Estimated by a model fitted to DFT

cubic RuAl(110)/orthorhombic CaCl2(110) stack by ML-r2SCAN+rVV10 (remark: this method failed a lab check: work of separation) -> interface separation energy 0.47 J m⁻²
Pm-3m SrTiO3(100) on I4/mmm Ba2PbO4(110) by ML-r2SCAN+rVV10 -> interface separation energy 1.42 J m⁻²